Crystal  Space group  Theory  Imaginary part of the interband dielectric function at 1.25 eV
Sc6MnNi  Amm2  ML-r2SCAN  27.0
Ca2YGaO  P4/mmm  ML-r2SCAN  15.9
Y2W2Si2C  C2/m  ML-r2SCAN  22.7
La2Al2GaSiAu4  P-3m1  ML-r2SCAN  21.8
ScV2P2  I4/mmm  ML-r2SCAN  28.8
Y2Zn2Ge  Immm  ML-r2SCAN  22.1
La2PdRh3Ga2  P3m1  ML-r2SCAN  23.8
LaSnTe  P4/nmm  ML-r2SCAN+rVV10  7.6
Ca4AgGa  P4/mmm  ML-r2SCAN  19.5
Pd3Ag2Fe3  Immm  ML-r2SCAN  26.5
Tb3Zr3Al3InC6  R3  ML-r2SCAN  16.7
Ra3CaB24  P4/mmm  ML-r2SCAN  0.124
BaMg9In2  I41/amd  ML-r2SCAN  53.1
CaPt3In2  P6/mmm  ML-r2SCAN  23.6
Mg4AgSn  C2/c  ML-r2SCAN  46.0
CaNiRhP2  I4/mmm  ML-r2SCAN  23.7
Mg4GaSc3  I-42m  ML-r2SCAN  32.3
Bi2PdPt  Cmmm  ML-r2SCAN  35.8
Ti2Al  I4/mcm  ML-r2SCAN  26.9
Pt3Te2  R32  ML-r2SCAN  34.9
Ag5Au12Al2  Immm  ML-r2SCAN  20.5
Ni3IrZn4  P4/mmm  ML-r2SCAN  28.3
CaZn2Au  Pnma  ML-r2SCAN  28.7
YPt8Zn3  R3m  ML-r2SCAN  31.0